Surrogate-model predictions for known or invented materials.

Within ML-r2SCAN+rVV10, ordered Sr0.5Ca2.5Bi2 (space group P-3m1, No. 164) (at 300 K) is found to have a monoisotopic lattice thermal conductivity of 1.25 W m-1 K-1.